Machine-learning estimates for known or invented materials

PtNiPb<sub>2</sub>O<sub>6</sub> in C2/m was studied in ML-r2SCAN+U, where its E<sub>f</sub> equals -1.0 eV per atom.
the 1L BiOBr/1T-TaSe<sub>2</sub> interface was studied in ML-r2SCAN+rVV10, where its work of adhesion W<sub>adh</sub> for rigid separation equals 0.2 J m⁻².
a-(In<sub>2</sub>O<sub>3</sub>)<sub>0.757</sub>(Ga<sub>2</sub>O<sub>3</sub>)<sub>0.084</sub>(ZnO)<sub>0.131</sub>(Al<sub>2</sub>O<sub>3</sub>)<sub>0.028</sub> was studied in ML-r²SCAN (remark: a learned potential made the glass), where its total dielectric constant (electronic + ionic) equals 15.
Within ML-HSE06, V<sub>2</sub>SnO<sub>7</sub> in P-31c is found to have a predicted energy gap of 4.3 eV.
An interstitial H atom (H<sub>i</sub>) in PbTiHf<sub>2</sub>O<sub>8</sub> in P2 was studied in an ML model of the study of a defect (r2SCAN, against HSE06's band edges) (remark: further charges may be stable), where its formation energy of the defect with the Fermi level at mid-gap, under growth conditions that favour it equals -0.1 eV.
The (0001) surface of BaY2C in P-3m1 was studied in ML-RPBE, where its adsorption energy of atomic hydrogen at the GGA-RPBE level equals -0.7 eV.
Within ML-r²SCAN, Ca2Al2Te2S3 in P3m1 (at 300 K) is found to have a lattice thermal conductivity without isotope scattering of 6 W/mK.
Pt(001) on top of Ta-terminated ε-TaN-structured TaN(0001) was studied in ML-r2SCAN+rVV10 (remark: this method failed a lab check), where its ideal work of separation equals 6.5 J m⁻².
A (0001) slab of AgAu<sub>2</sub>W in P6<sub>3</sub>/mmc was studied in an ML model of the study of adsorption in HSE06+D4 (starting from r2SCAN's structures), where its ΔE<sub>ads</sub> of H (HSE06-D4) equals 0.1 eV.
F on O's site in Ga7AlO12 in P-1 was studied in ML-r2SCAN with HSE06 band edges (remark: further charges may be stable), where its E(0/+1) - E<sub>VBM</sub> equals 4.4 eV.
Within ML-r2SCAN and PBEsol+U, Ag2FeSiS4 in I-42m is found to have an ε(0) of 10.
Th<sub>3</sub>PN<sub>3</sub> in R-3 was studied in ML-r²SCAN, where its bulk modulus B<sub>0</sub> equals 112 GPa.